hexagonal quicklime (P6_3mc), (11-20) face / ML-r²SCAN / specific surface energy 0.9 J/m²
Sn3Al7 (C2/m), (401) surface / ML-GGA-PBEsol / specific surface energy 0.6 J/m²
Hf2MgH3O3 (Pnna), (010) surface / ML-r²SCAN / specific surface energy 1.0 J/m²
monoclinic RbW(O2)F5 (C2), (100) face / ML-r2SCAN+rVV10 / specific surface energy 0.2 J/m²
NaNiV3O9 (Ama2), (100) surface / ML-r²SCAN / specific surface energy 0.5 J/m²
rhombohedral Sc4IrPd2Zn (R-3m), (10-110) face / ML-r²SCAN / specific surface energy 1.5 J/m²
hexagonal Y10Sn3As3 (P-62m), (20-21) face / ML-r²SCAN / specific surface energy 1.1 J/m²
monoclinic CaSi5 (C2/m), (201) face / ML-r²SCAN / specific surface energy 0.9 J/m²
triclinic C11H9ClN2O4 (P-1), (001) face / ML-r²SCAN / specific surface energy 0.1 J/m²
orthorhombic TaAg2 (Immm), (001) face / ML-r²SCAN / specific surface energy 1.3 J/m²
CH3O3 (P21/c), (001) surface / ML-r²SCAN / specific surface energy 0.3 J/m²
rhombohedral Fe2ZnC (R-3m), (01-12) face / ML-r²SCAN / specific surface energy 1.7 J/m²
Ti2V2W3Zn (P4/mmm), (211) surface / ML-r²SCAN / specific surface energy 2.6 J/m²
rhombohedral aluminum monoxycarbide (R-3m), (10-14) face / ML-r2SCAN+rVV10 / specific surface energy 1.6 J/m²
Al4SiSe7 (P-3m1), (01-12) surface / ML-r2SCAN+D4 / specific surface energy 0.3 J/m²
orthorhombic Fe5CoMg2 (Pbam), (201) face / ML-r²SCAN / specific surface energy 1.8 J/m²
monoclinic La3Au7Si4 (C2/m), (20-1) face / ML-r²SCAN / specific surface energy 1.0 J/m²
triclinic Bi3FeNb12O36 (P1), (010) face / ML-r²SCAN / specific surface energy 0.8 J/m²
orthorhombic YPrO3 (Pnma), (001) face / ML-r²SCAN / specific surface energy 1.3 J/m²
tetragonal Al3V7Co3Sn (P4/mmm), (112) face / ML-r²SCAN / specific surface energy 2.2 J/m²
Ca2AlF7 (Pnma), (001) surface / ML-r2SCAN+rVV10 / specific surface energy 0.7 J/m²
orthorhombic Fe5PdAl2 (Cmmm), (110) face / ML-r²SCAN / specific surface energy 2.1 J/m²
trigonal Ag8Al (P-31m), (0001) face / ML-r²SCAN / specific surface energy 0.9 J/m²
triclinic Sb2TeSe3 (P1), (03-1) face / ML-r2SCAN+rVV10 / specific surface energy 0.3 J/m²
orthorhombic PdAl (Cmmm), (011) face / ML-r²SCAN / specific surface energy 1.5 J/m²
rhombohedral Ba2PtNi16 (R3m), (10-17) face / ML-r²SCAN / specific surface energy 1.4 J/m²
BaMgAg2 (Pmmn), (010) surface / ML-r²SCAN / specific surface energy 0.6 J/m²
monoclinic AgAlSi2O6 (C2/c), (110) face / ML-r²SCAN / specific surface energy 1.0 J/m²
Bi3Te2S2 (C2/m), (40-1) surface / ML-r2SCAN+rVV10 / specific surface energy 0.3 J/m²
monoclinic Sc5SiSe5 (C2/m), (100) face / ML-r²SCAN / specific surface energy 0.6 J/m²
tetragonal Ca4Sn9Te13 (I4/m), (112) face / ML-r²SCAN / specific surface energy 0.3 J/m²
rhombohedral V2SiSe5 (R-3m), (10-11) face / ML-r²SCAN / specific surface energy 0.3 J/m²